The numbers that follow are not calculations or measurements: all are machine-learned estimates of what the specified method would give. Some random noise has been added.

The table lists the surrogate r2SCAN meta-GGA dopant segregation energy (positive if the dopant prefers the semiconductor interior to every interface site) for Lu5Si3 on silicon(001) with the N_i defect at the interface (remark: an idealized interface) as about -2.7 eV.
Using surrogate HSE06 hybrid DFT, we find that the binding energy for neutral defects (positive if bound) for the Ti_i–S_i pair in h-boron nitride is 4.64 eV.
If surrogate r2SCAN meta-GGA is used for the Cr_i defect at an interface site in the a-Al2Si2O7/germanium(001) stack (remark: an idealized interface; a learned potential made the glass), the resulting dopant segregation energy (best interface site relative to the semiconductor interior, negative if the interface is preferred) is about -1.6 eV.
The interfacial segregation energy obtained with surrogate r2SCAN meta-GGA for interstitial tungsten at the buried interface of Pt7Cu-covered SiGe(110) (remark: an idealized interface) is -2.7 eV.
If surrogate HSE06 hybrid DFT is used for zinc at an interstitial site bound to a dopant-vacancy complex of composition CV in diamond-cubic germanium, the resulting interstitial binding energy (relative to the existing neutral cluster and a distant neutral interstitial, positive if bound) is 5.2 eV.
The surrogate r2SCAN meta-GGA prediction for the best-site segregation energy (interface minus semiconductor interior) of a single gallium atom replacing Si at the plane of contact between a-Al2Ti2O7 and silicon(001) (remark: an idealized interface; a learned potential made the glass) is 0.1 eV.
For the relaxed separation work for bismuth(0001) in contact with rock salt-type magnesium oxide (001) across an interface containing a sheet density of 2.8e14 sulfur atoms per cm² (remark: this method failed a lab check: a work of adhesion's change between two substrates), the surrogate r²SCAN+rVV10 value is 0.5 J m-2.
If you need the segregation energy (dopant energy at the best interface site minus that inside the semiconductor) for tin at a site normally held by Si in the interfacial region of vanadium nitride (rock salt)/silicon(110) (remark: an idealized interface), surrogate r2SCAN meta-GGA gives -0.09 eV.
